Values estimated by a neural network for known or invented materials:

Calculations on H$_{14}$K$_{4}$Rb$_{4}$Zn$_{3}$ in P2, monoclinic with ML-r²SCAN + SOC yield a spin-splitting coefficient α$_{CB}$ of 0.0813 eV Å.
Calculations on Ba$_{4}$S$_{2}$Se$_{3}$Sr$_{4}$Te$_{3}$ in P$\bar{1}$, triclinic with ML-r²SCAN + SOC yield a spin-splitting coefficient α$_{CB}$ of 0.0000 eV Å.
Calculations on CaGeS$_{5}$Si in P$\bar{1}$, triclinic with ML-r²SCAN + SOC yield a spin-splitting coefficient α$_{CB}$ of 0.0000 eV Å.
With ML-r²SCAN + SOC, we obtain for AcClPt in P$\bar{3}$m1, trigonal a spin-splitting coefficient α$_{CB}$ of 0.0000 eV Å.
With ML-r²SCAN + SOC, we obtain for As$_{4}$CaMo$_{4}$O$_{25}$Pd in C2/c, monoclinic a spin-splitting coefficient α$_{CB}$ of 0.0000 eV Å.
Calculations on GeMoSe$_{5}$ in P$\bar{1}$, triclinic with ML-r²SCAN + SOC yield a spin-splitting coefficient α$_{CB}$ of 0.0000 eV Å.
Calculations on AgPrSSe in R$\bar{3}$m, rhombohedral with ML-r²SCAN + SOC yield a spin-splitting coefficient α$_{CB}$ of 0.0000 eV Å.
Calculations on BaBr$_{6}$Cs$_{2}$Sr in Fm$\bar{3}$m, cubic with ML-r²SCAN + SOC yield a spin-splitting coefficient α$_{CB}$ of 0.0000 eV Å.
With ML-r²SCAN + SOC, we obtain for MgO$_{18}$PbSi$_{5}$W$_{2}$ in Cmcm, orthorhombic a spin-splitting coefficient α$_{CB}$ of 0.0000 eV Å.
With ML-r²SCAN + SOC, we obtain for AsLiSe$_{3}$Sn in P2$_{1}$/m, monoclinic a spin-splitting coefficient α$_{CB}$ of 0.0000 eV Å.
With ML-r²SCAN + SOC, we obtain for C$_{22}$H$_{18}$Cl$_{4}$Se$_{4}$ in C2/m, monoclinic a spin-splitting coefficient α$_{CB}$ of 0.0000 eV Å.
With ML-r²SCAN + SOC, we obtain for H$_{15}$C$_{12}$N$_{2}$OF$_{2}$ in P$\bar{1}$, triclinic a spin-splitting coefficient α$_{CB}$ of 0.0000 eV Å.
Calculations on O$_{2}$RaZn in P3$_{1}$21, trigonal with ML-r²SCAN + SOC yield a spin-splitting coefficient α$_{CB}$ of 0.0799 eV Å.
Calculations on YAlH6 in R-3m with ML-r²SCAN + SOC yield a spin-splitting coefficient α$_{CB}$ of 0.0000 eV Å.
With ML-r²SCAN + SOC, we obtain for Li2ZnBr4 in Pnma a spin-splitting coefficient α$_{CB}$ of 0.0000 eV Å.
With ML-r²SCAN + SOC, we obtain for Ba$_{2}$Br$_{2}$MgSe$_{2}$ in I4/mmm, tetragonal a spin-splitting coefficient α$_{CB}$ of 0.0000 eV Å.
Calculations on F$_{6}$NaSn$_{2}$Tl in R3, rhombohedral with ML-r²SCAN + SOC yield a spin-splitting coefficient α$_{CB}$ of 0.2866 eV Å.
Calculations on C$_{14}$H$_{17}$F$_{2}$NO$_{4}$ in P$\bar{1}$, triclinic with ML-r²SCAN + SOC yield a spin-splitting coefficient α$_{CB}$ of 0.0000 eV Å.
With ML-r²SCAN + SOC, we obtain for CaCl$_{2}$H$_{16}$N$_{8}$O$_{4}$Sn$_{4}$ in P2$_{1}$/c, monoclinic a spin-splitting coefficient α$_{CB}$ of 0.0000 eV Å.
With ML-r²SCAN + SOC, we obtain for N$_{6}$P$_{2}$SbTl in P$\bar{1}$, triclinic a spin-splitting coefficient α$_{CB}$ of 0.0000 eV Å.
With ML-r²SCAN + SOC, we obtain for Cs2KTbCl6 in Fm-3m a spin-splitting coefficient α$_{CB}$ of 0.0000 eV Å.
With ML-r²SCAN + SOC, we obtain for Ba$_{2}$LiNb$_{3}$O$_{10}$ in P4/mmm, tetragonal a spin-splitting coefficient α$_{CB}$ of 0.0000 eV Å.
With ML-r²SCAN + SOC, we obtain for calcium hexafluorotitanate in C2, monoclinic a spin-splitting coefficient α$_{CB}$ of 0.0470 eV Å.
Calculations on barium orthostannate in I4/mmm, tetragonal with ML-r²SCAN + SOC yield a spin-splitting coefficient α$_{CB}$ of 0.0000 eV Å.
With ML-r²SCAN + SOC, we obtain for F$_{3}$Na$_{3}$O$_{3}$W in R3, rhombohedral a spin-splitting coefficient α$_{CB}$ of 0.0741 eV Å.
Calculations on K$_{3}$N$_{4}$O$_{12}$Tl in R32, rhombohedral with ML-r²SCAN + SOC yield a spin-splitting coefficient α$_{CB}$ of 0.1429 eV Å.
With ML-r²SCAN + SOC, we obtain for KLaBeF6 in C2/m a spin-splitting coefficient α$_{CB}$ of 0.0000 eV Å.
With ML-r²SCAN + SOC, we obtain for Cl$_{8}$H$_{14}$P$_{4}$ in P$\bar{1}$, triclinic a spin-splitting coefficient α$_{CB}$ of 0.0000 eV Å.
With ML-r²SCAN + SOC, we obtain for Se12H8F2OS in #2 a spin-splitting coefficient α$_{CB}$ of 0.0000 eV Å.
With ML-r²SCAN + SOC, we obtain for Bi$_{3}$InTe$_{9}$Y$_{2}$ in C2, monoclinic a spin-splitting coefficient α$_{CB}$ of 1.0620 eV Å.
Calculations on Li5Ti4AlIn2N10 in Pccm with ML-r²SCAN + SOC yield a spin-splitting coefficient α$_{CB}$ of 0.0000 eV Å.
Calculations on Ag$_{2}$B$_{4}$O$_{7}$ in P$\bar{1}$, triclinic with ML-r²SCAN + SOC yield a spin-splitting coefficient α$_{CB}$ of 0.0000 eV Å.